Estimates, from a fitted model

For each compound: ML-estimated formation enthalpy per atom [eV per atom]; ML-estimated Debye θ [kelvin]; ML-estimated bulk modulus [gigapascals]; ML-estimated Young's modulus [GPa]; ML-estimated melting temperature T_m [kelvins]
Bi₆Cd₃O₁₆SiZn₂ is -1.52 272 78 83 1204
MoC is -0.19 756 351 546 2913
CBr2 is 0.12 125 9.1 12.7 336
AlEu3 is -0.27 154 20.0 32.1 1043
rubidium tetrafluorobromate (I4/mcm, tetragonal) is -1.68 167 14.9 18.5 448
In₂Yb is -0.50 209 52 73 1262
Lu4C3BrCl4 is -1.64 197 33.7 48.0 1335
CaHfCl6 is -2.37 183 15.6 23.3 956